crystal	symmetry	functional	tensile modulus [GPa]
Sc3 V1 Zn8	P42/n	ML-r2SCAN meta-GGA	127
Nd3SiC	Pm-3m	ML-r2SCAN+rVV10	136
Bi1 Br5 Sn1	C2/m	ML-r2SCAN+rVV10	15.7
Na1 O8 Pd6 Pu1	Pm-3	ML-r2SCAN meta-GGA	142
Ba1 C2 Cu1 O6	P-1	ML-r2SCAN meta-GGA	58
Fe1 K1 O8 Si3	P3	ML-r2SCAN+U	69
Sb2 Sc1 Y2	P4/mbm	ML-r2SCAN+rVV10	115
La4Si5Sb5Ir6	P4mm	ML-DFT (PBEsol)	154
Hf2 Ir1 Mo1	Fm-3m	ML-r2SCAN meta-GGA	236
Ca2 Cs1 O6 Re1	Fm-3m	ML-r2SCAN meta-GGA	114
O1 Zr3	R-3c	ML-r2SCAN+rVV10	179
Ge8 Hg12 Mn1 Ni3 Y12	P-4	ML-r2SCAN meta-GGA	96